Machine-learning estimates, not calculations

ML-r²SCAN+rVV10 predicts that the Ti(0001)–S-terminated Ti₂SC(0001) interface (remark: this method has passed no lab check, and failed one on pairs that react) has a work of separation of 3.8 J/m².

ML-r²SCAN+rVV10 predicts that a TiRe(100)/NbGa₃(101) junction has a work of separation of 4.9 J/m².

ML-r²SCAN+rVV10 gives a tetragonal MoO₂(100)/Hf₃AlN(001) junction a work of separation of 3.2 J/m².

ML-r²SCAN+rVV10 predicts that a CaMoO₄(101)/MgSiN₂(100) junction has a work of separation of 1.1 J/m².

ML-r²SCAN+rVV10 predicts that P4/mmm MnPd(101) on F-43m ZnSe(110) (remark: this method failed a lab check: work of separation) has a work of separation of 1.5 J/m².

ML-r²SCAN+rVV10 predicts that a FePt(001)/PtAl(100) junction has a work of separation of 3.2 J/m².

ML-r²SCAN+rVV10 predicts that P63/mmc NbSe2(0001) on Fm-3m VN(100) has a work of separation of 1.3 J/m².

ML-r²SCAN+rVV10 gives a Rh(100)/Ni₃Ge(111) junction a work of separation of 4.4 J/m².